Rough figures, taken from calculations and perturbed at random

| formula | symmetry | system | method | remark | result |
|---|---|---|---|---|---|
| 4H-silicon carbide | P6$_3$mc, No. 186 | complex of a C vacancy and substitutional Mg on the Si site (VC–MgSi) | approximate HSE06 | at or just beyond a band edge in HSE06 | (2+/1+) level relative to the valence band maximum 0.02 eV |
| diamond cubic silicon | - | N–vacancy pair (VSi–NSi) | approximate HSE06 | - | (0/1−) level relative to the valence band maximum 0.76 eV |
| wurtzite GaN | P63mc | Ca on Ga's site next to P on N's site | approximate HSE06 | Ca_Ga–P_N can rearrange into a lower defect | (1+/0) level relative to the valence band maximum 1.09 eV |
| rutile germanium oxide | P4$_2$/mnm, No. 136 | complex of substitutional Si on the Ge site and substitutional As on the Ge site (SiGe–AsGe) | approximate HSE06 | - | (1+/1−) level relative to the valence band maximum 3.58 eV |
| θ-aluminium oxide | C2/m, No. 12 | complex of substitutional Si on the Al site and substitutional Si on the Al site (SiAl–SiAl) | approximate HSE06 | - | (2+/0) level relative to the valence band maximum 5.28 eV |
| beta-gallia | - | complex of substitutional Li on the Ga site and substitutional C on the O site (LiGa–CO) | approximate HSE06 | C_O–Li_Ga(-1) has rearranged away from the named sites; C_O–Li_Ga(-2) has rearranged away from the named sites | (1−/2−) level relative to the valence band maximum 3.79 eV |
| diamond (carbon) | - | Mg–vacancy pair (VC–MgC) | approximate HSE06 | Mg_C–v_C(-3) may not be converged; Mg_C–v_C(-4) may not be converged | (3−/4−) level relative to the valence band maximum 5.56 eV |
| baddeleyite-type hafnium dioxide | - | complex of Cu at an interstitial site and substitutional S on the O site (Cu$_{i}$–S$_{O}$) | approximate HSE06 | a level of S_O–Cu_i may be missing | (1+/1−) level relative to the valence band maximum 4.62 eV |
| HZO (HfZrO$_4$) | Pc, No. 7 | complex of substitutional Y on the Zr site and substitutional Sc on the Hf site (YZr–ScHf), an ordered alloy | approximate HSE06 | - | (0/2−) level relative to the valence band maximum 0.97 eV |
| rutile titania | - | complex of substitutional Ga on the Ti site and substitutional Ga on the Ti site (GaTi–GaTi) | approximate HSE06 | sensitive to the host's soft mode; Ga_Ti–Ga_Ti can rearrange into a lower defect | (0/2−) level relative to the valence band maximum 0.55 eV |
| beta-silicon nitride | - | complex of a N vacancy and substitutional O on the N site (VN–ON) | approximate HSE06 | O_N–v_N(-2) has rearranged away from the named sites | (1−/2−) level relative to the valence band maximum 4.12 eV |
| bixbyite indium sesquioxide | Ia-3, No. 206 | complex of an O self-interstitial and substitutional Hf on the In site (O$_{i}$–Hf$_{In}$) | approximate HSE06 | - | (1+/1−) level relative to the valence band maximum 2.27 eV |
| wurtzite zinc(II) oxide | P6$_3$mc, No. 186 | complex of substitutional Sn on the Zn site and substitutional Ag on the Zn site (SnZn–AgZn) | approximate HSE06 | at or just beyond a band edge in HSE06 | (1+/0) level relative to the valence band maximum 2.95 eV |
| IGZO (InGaZnO$_4$) | P2/m, No. 10 | complex of an O vacancy and substitutional Sn on the Ga site (VO–SnGa), an ordered alloy | approximate HSE06 | - | (3+/1+) level relative to the valence band maximum 1.51 eV |
| zircon-type ZrSiO$_4$ | - | complex of a Si vacancy and substitutional P on the Si site (VSi–PSi) | approximate HSE06 | P_Si–v_Si(+1) can rearrange into a lower defect; the host may rearrange around P_Si–v_Si(+1); P_Si–v_Si can rearrange into a lower defect | (1+/0) level relative to the valence band maximum 2.05 eV |
| alpha-quartz SiO2 | P3221 | Ga on Si's site next to Ga on Si's site | approximate HSE06 | - | (0/1−) level relative to the valence band maximum 1.26 eV |
| rhombohedral lanthanum aluminum oxide | - | complex of an O vacancy and substitutional Hf on the Al site (VO–HfAl) | approximate HSE06 | - | (2+/1+) level relative to the valence band maximum 3.24 eV |
| periclase (magnesia) | - | complex of substitutional N on the O site and substitutional F on the O site (NO–FO) | approximate HSE06 | - | (1+/0) level relative to the valence band maximum 1.54 eV |
| hexagonal lanthanum(III) oxide | - | complex of H at an interstitial site and substitutional N on the O site (H$_{i}$–N$_{O}$) | approximate HSE06 | - | (0/2−) level relative to the valence band maximum 4.17 eV |